Properties predicted by machine learning (not first-principles results)

Task: estimate the ML-RPBE result for a (110) slab of ordered Sr0.75Ba0.25O in Pm-3m, no. 221.
Answer: RPBE-calculated hydrogen adsorption energy ΔE_H* 0.36 eV

Task: estimate the ML-r2SCAN+rVV10 with HSE06 band edges result for P6_3cm YInO3(11-20) covered by Im-3m W(110) (remark: this method failed a lab check).
Answer: Schottky barrier Φ_n 0.11 eV

Q: What does ML-r2SCAN+D3 give for melt-quenched amorphous Ge5Si11Te84 (at.%) (remark: a learned potential made the glass)?
A: The E_form is 0.08 eV atom⁻¹.

Task: estimate the ML model of a dielectric-dependent hybrid+SOC result for SrSn0.25Ti0.75O3/La0.5Bi0.5In0.5Lu0.5O3 on Sr0.5Pb0.5Hf0.75Ti0.25O3(001) (remark: this method failed a lab check).
Answer: ΔE_c (La0.5Bi0.5In0.5Lu0.5O3 relative to SrSn0.25Ti0.75O3) 1.21 eV

Q: What does ML-DFT (r2SCAN) give for aluminum containing dissolved palladium at 500 kelvin?
A: The free energy of solute segregation to grain boundaries is -0.38 eV.

Q: What does an ML model of the study of a defect (r2SCAN+rVV10, against HSE06's band edges) give for the point defect O(Te) in ordered Cd0.5Mg0.5Te in I-42d, no. 122 (remark: further charges may be stable)?
A: The defect formation energy E_f (E_F at midgap, most favorable chemical potentials) is 2.22 eV.

Task: estimate the ML-DFT (r2SCAN) result for Am2Mg6Ti2In3O19 in Imma.
Answer: low-frequency dielectric constant 17.9

Task: estimate the ML-hybrid DFT (HSE06) result for the point defect La(Sc) in cubic ScF3 (remark: further charges may be stable).
Answer: (+/0) defect level above the top of the valence band 1.75 eV

Task: estimate the ML-r2SCAN with HSE06 band edges result for a MgPd contact to CdZnTe2(110) (remark: this method failed a lab check).
Answer: Schottky barrier Φ_n 0.45 eV

Task: estimate the ML-r2SCAN+rVV10 with HSE06 band edges result for Fm-3m CaF2(111) covered by P6_3/mmc Ti2AlN(0001) (remark: this method failed a lab check).
Answer: Schottky barrier Φ_n 2.25 eV

Q: What does ML-r2SCAN+rVV10 give for melt-quenched amorphous In36As11Te53 (at.%) (remark: a learned potential made the glass)?
A: The E_form is -0.23 eV atom⁻¹.

Q: What does ML-r2SCAN+rVV10 give for amorphous B37N31C32 at 3.231 g/cm³ (remark: a learned potential made the glass)?
A: The E_form is -0.18 eV atom⁻¹.

Q: What does ML-r2SCAN with HSE06 band edges give for the point defect N(O) in BaSn(VO4)2 in C2/m, no. 12 (at the allowed chemical potentials that minimize its formation energy) (remark: further charges may be stable)?
A: The midgap formation energy is 3.61 eV.

Task: estimate the ML-DFT (r2SCAN) result for vaterite CaCO3 (C2 model) (T = 300 K).
Answer: monoisotopic lattice thermal conductivity 1.78 W m⁻¹ K⁻¹

Task: estimate the ML-r2SCAN+rVV10 result for K6MnTe4 in P6_3mc, no. 186.
Answer: electron effective mass 0.35 m0

Q: What does ML-DFT (r2SCAN) give for Ca2ZrPt3Ge4 in P-4m2, no. 115?
A: The ΔE_f is -0.85 eV atom⁻¹.

Q: What does ML-HSE06+SOC give for the Ga0.0625In0.9375Sb/Al0.8125In0.1875Sb interface, strained to In0.375Ga0.625Sb (001) (remark: this method failed a lab check)?
A: The ΔE_c (In0.1875Al0.8125Sb relative to In0.9375Ga0.0625Sb) is 0.80 eV.

Q: What does ML-r2SCAN with HSE06 band edges give for the point defect Pt(Zn) in AgZn3GaS5 in P1, no. 1 (at the allowed chemical potentials that minimize its formation energy) (remark: further charges may be stable)?
A: The midgap formation energy is 1.88 eV.

Task: estimate the ML-r2SCAN+rVV10 result for P4132 Ta3Al2C(100) on Imma SiB3(010) (remark: this method failed a lab check).
Answer: work of separation 3.69 J/m²

Q: What does ML-DFT (r2SCAN) give for melt-quenched amorphous Ga2O3–SrO–P2O5–SiO2 (29.2 mol% Ga2O3, 47.2 mol% SrO, 9.7 mol% P2O5, 13.9 mol% SiO2) (remark: a learned potential made the glass)?
A: The static dielectric constant is 9.8.

Q: What does ML-DFT (r2SCAN) give for a (101) slab of Sr5Y6O14 in P2_1/c, no. 14 (from the bulk band edges)?
A: The ionization potential is 4.90 eV.

Q: What does ML-DFT (r2SCAN) give for Sr20Ge11 in P-3, no. 147?
A: The plasma frequency ω_p is 0.56 eV.

Task: estimate the ML-r2SCAN+rVV10 result for a (001) slab of BeGeSb2 in I-42d, no. 122 (from the bulk band edges).
Answer: ionization potential 4.68 eV

Q: What does ML-hybrid DFT (HSE06) give for MgIn2As2Te in P3m1, no. 156?
A: The estimated energy gap is 0.95 eV.